A fitted model's guesses (not calculations).

crystal  space group  case  functional  remark  result
Ba$_{2}$YCo$_{4}$O$_{9}$ (barium yttrium cobalt oxide)  P1  -  ML-HSE06  -  birefringence 0.231
Ti2SnMo(PO4)6  R3  -  ML-r2SCAN+U  -  electron mass (along c) 11.2 m_e
Ba3YPd2O9  P63/mmc  (10-12) surface  ML-r2SCAN  -  tensile surface stress averaged over directions 0.24 N/m
Cu$_{5}$Ni$_{4}$H$_{2}$ (copper nickel hydride)  P2/m  -  ML-r2SCAN  -  interband ε2 (1.25 eV) 30.0
Mg (0001)/Ta-terminated Ta$_{2}$B (001) interface  -  -  ML-r2SCAN+rVV10  this method failed a lab check  contact angle 0 degrees
Cd$_{3}$FeS$_{4}$ (cadmium iron sulfide)  Cm  (010) slab, from the bulk band edges  ML-HSE06  -  electron affinity 4.21 eV
intermetallic TiMnMg$_{5}$  P4/mmm  -  ML-r2SCAN  -  reflectance (dip in reflectance) 53.3 %
La2MnIr2  Immm  -  ML-r2SCAN  -  largest atomic moment 3.83 μB
Ag$_{2}$As$_{2}$Bi$_{2}$SSe$_{4}$Te$_{2}$  Pc  -  ML-HSE06  -  refractive index 3.82
C28H16O10NiS4  I-4  -  ML-r2SCAN+rVV10 shifted to the HSE06 gap  -  refractive index at long wavelengths 1.86
S$_{2}$Sr$_{3}$Te  P$\bar{3}$m1  -  ML-r2SCAN+rVV10 and r2SCAN  -  electron Frohlich coupling 1.66
Cs$_{2}$GeI$_{6}$Pt  I4/mmm  -  ML-r2SCAN+rVV10 shifted to the HSE06 gap  -  onset of direct absorption at 1 per μm 1.23 eV